Machine-learning estimates, not calculations

| Formula | Space group | Case | Functional | Result |
|---|---|---|---|---|
| monoclinic HfO2 | P21/c | Re on Hf's site next to interstitial Cu | ML-HSE06 | binding energy (positive if they attract) (Fermi level at the host's own trapped hole's level) -2.84 eV |
| zinc-blende InP | F-43m | Ti on In's site next to interstitial Li | ML-estimated HSE06 | binding energy (positive if they attract) (Ti_In(0) + Li_i(+1) → Ti_In–Li_i(+1)) 0.04 eV |
| InGaZnO4 (IGZO) | P2/m | pair made of a Ba substitutional on In and Zn on the In site, ordered mixed crystal | surrogate HSE06 | binding energy (positive if they attract) (between neutral defects) 0.7 eV |
| alpha-gallium(III) nitride | - | pair made of a W substitutional on Ga and a Zn substitutional on Ga | surrogate HSE06 | binding energy (positive if they attract) (between neutral defects) 3.16 eV |
| α-Al2O3 | R-3c | C on O's site next to interstitial Fe | ML-predicted HSE06 | binding energy (positive if they attract) (C_O(+3) + Fe_i(+3) → C_O–Fe_i(+6)) -1.7 eV |
| wurtzite ZnO | P63mc | Ge on Zn's site next to interstitial Zn | ML-predicted HSE06 | binding energy (positive if they attract) (Fermi level at the conduction band's bottom) 1.02 eV |
| hexagonal lanthanum(III) oxide | - | pair made of a Si substitutional on O and a C interstitial defect | ML-estimated HSE06 | binding energy (positive if they attract) (Si_O(-2) + C_i(-2) → Si_O–C_i(-4)) 0.21 eV |
| quartz (silicon dioxide) | P3221 | pair made of an Al substitutional on Si and an O interstitial | ML-HSE06 | binding energy (positive if they attract) (Al_Si(0) + O_i(0) → Al_Si–O_i(0)) 1.67 eV |
| diamond cubic Si | Fd-3m | In on Si's site next to interstitial vanadium (V, which isn't a vacancy) | ML-HSE06 | binding energy (positive if they attract) (between neutral defects) 1.54 eV |
| zinc-blende GaSb | F-43m | Mg on Ga's site next to Zn on Ga's site | ML-HSE06 | binding energy (positive if they attract) (Mg_Ga(-1) + Zn_Ga(-1) → Mg_Ga–Zn_Ga(-2)) -0.25 eV |
| monoclinic zirconium oxide | P21/c | pair made of a Cu interstitial defect and a H interstitial defect | surrogate HSE06 | binding energy (positive if they attract) (Cu_i(+2) + H_i(+1) → Cu_i–H_i(+3)) -0.23 eV |
| 4H-SiC | P63mc | Se on C's site next to interstitial Mn | estimated HSE06 | binding energy (positive if they attract) (Se_C(+2) + Mn_i(+1) → Se_C–Mn_i(+3)) -0.93 eV |
| β-gallia | C2/m | pair made of a Sc substitutional on Ga and a Li interstitial defect | ML-HSE06 | binding energy (positive if they attract) (Fermi level at the conduction band's bottom) 0.06 eV |
| diamond-cubic germanium | - | pair made of substitutional In and substitutional Si | ML-predicted HSE06 | binding energy (positive if they attract) (In_Ge(-1) + Si_Ge(0) → In_Ge–Si_Ge(-1)) 0 eV |
| HfZrO4 | Pc | Lu on Zr's site next to interstitial O, an ordered alloy | ML-predicted HSE06 | binding energy (positive if they attract) (Fermi level at the conduction band's bottom) 0.07 eV |
| β-silicon nitride | - | pair made of a Na substitutional on Si and an O substitutional on N | ML-estimated HSE06 | binding energy (positive if they attract) (Na_Si(0) + O_N(+1) → Na_Si–O_N(+1)) 1.82 eV |
| sphalerite-type cadmium telluride | - | pair made of an In substitutional on Cd and a F interstitial defect | surrogate HSE06 | binding energy (positive if they attract) (Fermi level at the conduction band's bottom) 0.43 eV |
| cuprite dicopper oxide | - | pair made of a Ge substitutional on Cu and a Hf substitutional on Cu | estimated HSE06 | binding energy (positive if they attract) (Ge_Cu(0) + Hf_Cu(0) → Ge_Cu–Hf_Cu(0)) 0.78 eV |
| zinc-blende gallium(III) arsenide | - | pair made of a Si substitutional on Ga and a Li interstitial defect | ML-HSE06 | binding energy (positive if they attract) (Si_Ga(+1) + Li_i(+1) + 2 e⁻ → Si_Ga–Li_i(0)) -0.13 eV |
| wurtzite aluminum nitride | P63mc | pair made of a Li substitutional on Al and a Ni substitutional on Al | ML-HSE06 | binding energy (positive if they attract) (Li_Al(+1) + Ni_Al(0) → Li_Al–Ni_Al(+1)) 0.63 eV |
| ZrSiO4 (zirconium orthosilicate) | I41/amd | pair made of an Al substitutional on Si and a Ta substitutional on Si | ML-HSE06 | binding energy (positive if they attract) (Al_Si(-1) + Ta_Si(-1) → Al_Si–Ta_Si(-2)) -0.13 eV |
| BN (boron nitride) | F-43m | pair made of a La substitutional on B and a Cr interstitial defect | ML-predicted HSE06 | binding energy (positive if they attract) (La_B(0) + Cr_i(0) → La_B–Cr_i(0)) 1.01 eV |